Machine-learning estimates, not calculations

Task: estimate the estimated HSE06 result for Mo on W's site next to interstitial Cu in 2H-WSe2 (space group P63/mmc).
Answer: binding energy E_b (energy released on pairing) for neutral pair from neutral constituents -0.08 eV

Task: estimate the ML-estimated HSE06 result for As on B's site next to C on B's site in h-BN (space group P63/mmc).
Answer: binding energy E_b (energy released on pairing) for (As_B-C_B)⁰ from As_B⁰ + C_B⁰ 0.42 eV

Q: What does estimated HSE06 give for the Bi_Si–Li_i center in zinc-blende SiGe (chemically ordered alloy)?
A: The binding energy E_b (energy released on pairing) for Fermi level in the middle of the gap is -0.19 eV.

Q: What does ML-HSE06 give for the O_S–v_Zn center in cubic zinc monosulfide?
A: The binding energy E_b (energy released on pairing) for neutral pair from neutral constituents is 0.77 eV.

Q: What does surrogate HSE06 give for the I_O–Sr_Zr center in m-zirconium(IV) oxide?
A: The binding energy E_b (energy released on pairing) for (I_O-Sr_Zr)⁺ from I_O⁺ + Sr_Zr⁰ is 1.38 eV.

Q: What does ML-predicted HSE06 give for the La_Si–Zr_Si center in sinoite (disilicon dinitride oxide)?
A: The binding energy E_b (energy released on pairing) for (La_Si-Zr_Si)⁺ from La_Si⁺ + Zr_Si⁰ is 0.72 eV.

Q: What does estimated HSE06 give for the W_Sn–K_i center in rutile tin(IV) oxide (space group P42/mnm, tetragonal)?
A: The binding energy E_b (energy released on pairing) for (W_Sn-K_i)³⁺ from W_Sn²⁺ + K_i⁺ is -0.58 eV.

Task: estimate the ML-predicted HSE06 result for the Si_Sr–W_Ti center in antiferrodistortive strontium titanium trioxide.
Answer: binding energy E_b (energy released on pairing) for (Si_Sr-W_Ti)⁺ from Si_Sr⁰ + W_Ti⁺ 0.16 eV